Values estimated by a neural network for materials that may not exist:

We ran ML-r2SCAN+rVV10 on Sc2CaSe (R-3m) and found that its plasma frequency is 2.1 eV.
We ran ML-r²SCAN on Mg4Zn4PtRh2 (Cm) and found that its plasma frequency is 4.7 eV.
We ran ML-r²SCAN on Y2AgAl3 (Fmmm) and found that its plasma frequency is 3.9 eV.
We ran ML-r2SCAN+U+rVV10 on Rb4FeTeCl12 (P4/mmm) and found that its plasma frequency is 0.9 eV.
We ran ML-r2SCAN+rVV10 on SrZnBi2 (P4/nmm) and found that its plasma frequency is 4.5 eV.
When Tc6CoIr3 (P21/m) is calculated with ML-r2SCAN, from the Fermi surface, the mean plasma frequency is 3.9 eV.
We ran ML-r²SCAN on CaZrFe10 (Pmmm) and found that its plasma frequency is 3.8 eV.
We ran ML-r²SCAN on MnNi3 (Pm-3m) and found that its plasma frequency is 6.0 eV.
When NiRh5Mg4 (C2/m) is calculated with ML-r²SCAN, the plasma frequency is 4.8 eV.
We ran ML-r²SCAN on Mg6Sc9Zn3Si2Pd4 (R3m) and found that its plasma frequency is 2.1 eV.
When Sr8TiN4 (I4/m) is calculated with ML-r²SCAN, the plasma frequency is 1.7 eV.
We ran ML-r²SCAN on Tm2Os3Ga10 (P4/mbm) and found that its plasma frequency is 1.6 eV.